Surrogate-model predictions for real and hypothetical materials:

an ML model of a dielectric-dependent hybrid + SOC run on β-Ga₂O₃/β-Al₀.₂₅In₀.₅Ga₁.₂₅O₃ heterostructure on β-Al₀.₅Ga₁.₅O₃(001) (remark: this method failed a lab check) finished: CBO (β-Al₀.₂₅In₀.₅Ga₁.₂₅O₃ − β-Ga₂O₃) = -0.25 eV
an ML model of a dielectric-dependent hybrid + SOC run on LaLu₀.₇₅Al₀.₂₅O₃/Sr₀.₅Ba₀.₅TiO₃ heterostructure on LaAlO₃(001) (remark: this method failed a lab check) finished: CBO (Ba₀.₅Sr₀.₅TiO₃ − LaAl₀.₂₅Lu₀.₇₅O₃) = -3.21 eV
an ML model of a dielectric-dependent hybrid + SOC run on BaTiO3/PbHf0.5Ti0.5O3 on K0.5Ag0.5Ta0.5Nb0.5O3(001) (remark: this method failed a lab check) finished: CBO (PbHf₀.₅Ti₀.₅O₃ − BaTiO₃) = 0.73 eV
an ML model of a dielectric-dependent hybrid + SOC run on KNbO₃/Ag₀.₅K₀.₅NbO₃ heterostructure on KTaO₃(001) (remark: this method failed a lab check) finished: CBO (K₀.₅Ag₀.₅NbO₃ − KNbO₃) = 0.05 eV
an ML model of a dielectric-dependent hybrid + SOC run on β-Al₀.₂₅In₀.₂₅Ga₁.₅O₃/β-Ga₀.₅Al₁.₅O₃ heterostructure on β-Ga₂O₃(010) (remark: this method failed a lab check) finished: CBO (β-Al₁.₅Ga₀.₅O₃ − β-Al₀.₂₅In₀.₂₅Ga₁.₅O₃) = 1.47 eV
an ML model of a dielectric-dependent hybrid + SOC run on K0.5Ag0.5TaO3/Sr0.5Ca0.5ZrO3 on LaInO3(001) (remark: this method failed a lab check) finished: CBO (Sr₀.₅Ca₀.₅ZrO₃ − K₀.₅Ag₀.₅TaO₃) = 1.84 eV
an ML model of a dielectric-dependent hybrid + SOC run on β-Ga₁.₂₅Al₀.₇₅O₃/β-AlGaO₃ heterostructure on β-AlIn₀.₂₅Ga₀.₇₅O₃(001) (remark: this method failed a lab check) finished: CBO (β-AlGaO₃ − β-Al₀.₇₅Ga₁.₂₅O₃) = 0.28 eV
an ML model of a dielectric-dependent hybrid + SOC run on SrGe₀.₅Hf₀.₅O₃/SrTi₀.₅Hf₀.₅O₃ heterostructure on K₀.₅Ag₀.₅TaO₃(001) (remark: this method failed a lab check) finished: CBO (SrHf₀.₅Ti₀.₅O₃ − SrHf₀.₅Ge₀.₅O₃) = -1.92 eV
an ML model of a dielectric-dependent hybrid + SOC run on β-Ga₁.₇₅In₀.₂₅O₃/β-Lu₁.₅In₀.₅O₃ heterostructure on β-Al₁.₅In₀.₂₅Ga₀.₂₅O₃(010) (remark: this method failed a lab check) finished: CBO (β-In₀.₅Lu₁.₅O₃ − β-In₀.₂₅Ga₁.₇₅O₃) = 1.02 eV
an ML model of a dielectric-dependent hybrid + SOC run on β-InGaO₃/β-Ga₀.₇₅Al₁.₂₅O₃ heterostructure on β-Al₀.₅In₀.₂₅Ga₁.₂₅O₃(001) (remark: this method failed a lab check) finished: CBO (β-Al₁.₂₅Ga₀.₇₅O₃ − β-InGaO₃) = 1.63 eV
an ML model of a dielectric-dependent hybrid + SOC run on LaLuO3/LaYO3 on LaInO3(001) (remark: this method failed a lab check) finished: CBO (LaYO₃ − LaLuO₃) = -0.01 eV
an ML model of a dielectric-dependent hybrid + SOC run on β-In₀.₅Al₀.₅GaO₃/β-Al₀.₂₅In₀.₂₅Ga₁.₅O₃ heterostructure on β-Al₀.₅In₀.₂₅Ga₁.₂₅O₃(010) (remark: this method failed a lab check) finished: CBO (β-Al₀.₂₅In₀.₂₅Ga₁.₅O₃ − β-Al₀.₅In₀.₅GaO₃) = 0.09 eV
an ML model of a dielectric-dependent hybrid + SOC run on Pb₀.₅Ba₀.₅HfO₃/SrHf₀.₂₅Zr₀.₇₅O₃ heterostructure on Sr₀.₅Pb₀.₅Hf₀.₇₅Sn₀.₂₅O₃(001) (remark: this method failed a lab check) finished: CBO (SrZr₀.₇₅Hf₀.₂₅O₃ − Ba₀.₅Pb₀.₅HfO₃) = 0.83 eV
an ML model of a dielectric-dependent hybrid + SOC run on PbTiO₃/Bi₀.₅Y₀.₅ScO₃ heterostructure on Ba₀.₅Pb₀.₅TiO₃(001) (remark: this method failed a lab check) finished: CBO (Y₀.₅Bi₀.₅ScO₃ − PbTiO₃) = 1.72 eV
an ML model of a dielectric-dependent hybrid + SOC run on β-Ga₂O₃/β-Ga₀.₇₅Al₁.₂₅O₃ heterostructure on β-Al₀.₅Ga₁.₅O₃(−201) (remark: this method failed a lab check) finished: CBO (β-Al₁.₂₅Ga₀.₇₅O₃ − β-Ga₂O₃) = 1.06 eV
an ML model of a dielectric-dependent hybrid + SOC run on Ba₀.₅Ca₀.₅Zr₀.₇₅Ge₀.₂₅O₃/SrSnO₃ heterostructure on Sr₀.₅Pb₀.₅TiO₃(001) (remark: this method failed a lab check) finished: CBO (SrSnO₃ − Ba₀.₅Ca₀.₅Zr₀.₇₅Ge₀.₂₅O₃) = -1.55 eV